Machine-learning estimates, not calculations

orthorhombic ZrGe$_2$(021) grown on monoclinic Ti$_8$Se$_3$(001); ML-predicted r2SCAN+rVV10; interfacial work of separation 2.53 J/m²
tetragonal Pd$_4$S(001) grown on cubic TmAu(100); ML-predicted r2SCAN+rVV10; interfacial work of separation 4.36 J/m²
P6/mmm AlB2(10-11) on Pa-3 PdAs2(110); ML-predicted r2SCAN+rVV10; interfacial work of separation 1.88 J/m²
R-3c LaCuO3(10-14) on Pbcm TlF(100); ML-predicted r2SCAN+rVV10 (remark: this method failed a lab check: work of separation); interfacial work of separation 0.49 J/m²